A fitted model's guesses (not first-principles results).

a-Si0.6Sr0.26Ta0.14ON0.54
functional: an ML model of a learned potential
mass density ρ_m: 4.06 g/cm³

amorphous As76Ta24 oxynitride with 30% N
functional: an ML model of a learned potential
mass density ρ_m: 5.04 g/cm³

a-SiO2-La2O3-Sc2O3 (molar ratio 56.1:23:20.9)
functional: an ML model of a learned potential
mass density ρ_m: 4.26 g/cm³

a-Ga0.87Sc0.13O0.8N0.47
functional: an ML model of a learned potential
mass density ρ_m: 4.37 g/cm³

amorphous Se87Y13 oxynitride with 37% N
functional: an ML model of a learned potential
mass density ρ_m: 3.97 g/cm³

amorphous Si6Ge7Ga65Se22
functional: an ML model of a learned potential
mass density ρ_m: 4.68 g/cm³

amorphous Si15Ge22S63
functional: an ML model of a learned potential
mass density ρ_m: 2.30 g/cm³

amorphous Sb70Al23La7 oxynitride with 40% N
functional: an ML model of a learned potential
mass density ρ_m: 5.01 g/cm³

amorphous As62Ti38 oxide
functional: an ML model of a learned potential
mass density ρ_m: 3.77 g/cm³

amorphous Si63Sr37 oxynitride with 7% N
functional: an ML model of a learned potential
mass density ρ_m: 3.25 g/cm³

a-Te45Se33Sb16Ga6
functional: an ML model of a learned potential
mass density ρ_m: 5.45 g/cm³

a-Si0.93Ti0.07O1.66N0.23
functional: an ML model of a learned potential
mass density ρ_m: 2.35 g/cm³

a-Te45As28Ge27
functional: an ML model of a learned potential
mass density ρ_m: 5.14 g/cm³

a-Si0.72Sr0.21Ti0.07O1.09N0.47
functional: an ML model of a learned potential
mass density ρ_m: 3.08 g/cm³

amorphous Se oxynitride with 20% N
functional: an ML model of a learned potential
mass density ρ_m: 3.78 g/cm³

amorphous Mg43Al35Si22 oxide
functional: an ML model of a learned potential
mass density ρ_m: 2.76 g/cm³

a-Si0.48Sc0.45Sr0.07O1.56N0.1
functional: an ML model of a learned potential
mass density ρ_m: 3.15 g/cm³

amorphous Sr66Si29Ti5 oxynitride with 32% N
functional: an ML model of a learned potential
mass density ρ_m: 4.05 g/cm³

a-Te50Sb31Ge19
functional: an ML model of a learned potential
mass density ρ_m: 5.85 g/cm³

amorphous Si67Ta19Y14 oxynitride with 30% N
functional: an ML model of a learned potential
mass density ρ_m: 4.11 g/cm³

a-Y2O3-SiO2-Ta2O5 (molar ratio 27.1:49.6:23.3)
functional: an ML model of a learned potential
mass density ρ_m: 5.16 g/cm³

a-S49As41Ga10
functional: an ML model of a learned potential
mass density ρ_m: 3.41 g/cm³

a-SiO2-Ta2O5-Al2O3 (molar ratio 74.2:18.9:6.9)
functional: an ML model of a learned potential
mass density ρ_m: 3.66 g/cm³

a-Te82S11Sb7
functional: an ML model of a learned potential
mass density ρ_m: 5.67 g/cm³

a-MgO-Al2O3-TeO2 (molar ratio 49.7:24.2:26.1)
functional: an ML model of a learned potential
mass density ρ_m: 3.55 g/cm³

amorphous S33Si8Te59
functional: an ML model of a learned potential
mass density ρ_m: 4.57 g/cm³

amorphous Si36As64
functional: an ML model of a learned potential
mass density ρ_m: 3.90 g/cm³

a-Si0.61La0.32Y0.07O1.65N0.11
functional: an ML model of a learned potential
mass density ρ_m: 3.99 g/cm³

amorphous Si63Y37 oxynitride with 38% N
functional: an ML model of a learned potential
mass density ρ_m: 3.76 g/cm³

a-Ti0.53Si0.36La0.11O1.61N0.22
functional: an ML model of a learned potential
mass density ρ_m: 3.89 g/cm³

a-Si0.6Al0.3Ti0.1O1.02N0.55
functional: an ML model of a learned potential
mass density ρ_m: 2.79 g/cm³

a-Te33Se32As29Sb6
functional: an ML model of a learned potential
mass density ρ_m: 4.98 g/cm³